Output of a DFT surrogate for materials that may not exist (not first-principles results)

| compound | space group | system | method | remark | result |
|---|---|---|---|---|---|
| BeO(10-10) with a ZrN(100) overlayer | - | - | ML-r2SCAN+rVV10 | this method failed a lab check | work of separation 0.93 J/m² |
| ZnV2O6 | C2/c | - | ML-r2SCAN meta-GGA | - | static permittivity 10.7 |
| BaMgAsF | P4/nmm | Se_{F} defect | ML-r2SCAN with HSE06 band edges | further charges may be stable | transition level above valence band (0/-1) 0.75 eV |
| MoFe12Co3Be32 | I-4m2 | - | ML-r2SCAN meta-GGA | - | bulk modulus 160 GPa |
| YTiNbO6 | P1 | - | ML-r2SCAN+U | - | shear modulus 69 GPa |
| Ag2MgSnSe4 | I-42m | (001) surface | ML-r2SCAN+rVV10 | - | ionization potential 5.42 eV |
| RhB | P-6m2 | (11-20) surface plane | ML-r2SCAN+rVV10 | - | work function 4.76 eV |
| InxAl1−xP (x = 0.875)/AlAs1−xPx (x = 0.125) heterostructure, coherently strained to (001)-oriented In0.4375Ga0.5625P | - | - | ML-HSE06 with spin–orbit coupling | this method failed a lab check | hole barrier from the first layer into the second 0.19 eV |
| ordered TaTe0.5S1.5 | Imm2 | - | ML-r2SCAN+rVV10 | - | bulk modulus 50.7 GPa |
| Ba2Hf9Si4P6Rh10 | P-62m | (10-10) surface plane | ML-r2SCAN+rVV10 | - | work function 3.63 eV |
| Sr16RuGe15O16 | R3 | - | ML-r2SCAN meta-GGA | - | shear modulus 36.8 GPa |
| HfRh/InAs(001) Schottky contact | - | - | ML-r2SCAN with HSE06 band edges | this method failed a lab check | electron barrier -0.45 eV |